Approximate values: calculated results with some random noise added.

Approximate r²SCAN+rVV10 with HSE06 band edges | 1L-BiOCl/1L-phosphorene (remark: this method failed a lab check: barrier for holes) | hole barrier from the lower sheet into the upper | 3.25 eV
With the approximate r²SCAN+rVV10 with HSE06 band edges functional, the hole barrier from the lower sheet into the upper for PbI2 on TiNBr (remark: this method failed a lab check: barrier for holes) works out to 0.06 eV.
We report the approximate r²SCAN+rVV10 with HSE06 band edges hole barrier from the lower sheet into the upper for WTeS on ZrS2 (remark: this method failed a lab check: barrier for holes) as about -0.90 eV.
Here the hole barrier from the lower sheet into the upper for 1L-HfSeS/1L-HfSSe (remark: this method failed a lab check: barrier for holes) is given by approximate r²SCAN+rVV10 with HSE06 band edges as about 0.1 eV.
The hole barrier from the lower sheet into the upper that approximate r²SCAN+rVV10 with HSE06 band edges assigns to 1L-HfS<sub>2</sub>/1L-Bi<sub>2</sub>Te<sub>2</sub>Se (remark: this method failed a lab check: barrier for holes) is about 1.20 eV.
The approximate r²SCAN+rVV10 with HSE06 band edges hole barrier from the lower sheet into the upper for 1L-SnO/1L-phosphorene (remark: this method failed a lab check: barrier for holes) is 0.6 eV.
We consider 1L-GaSe/1L-HfNBr (remark: this method failed a lab check: barrier for holes), for which the approximate r²SCAN+rVV10 with HSE06 band edges hole barrier from the lower sheet into the upper is about -0.81 eV.
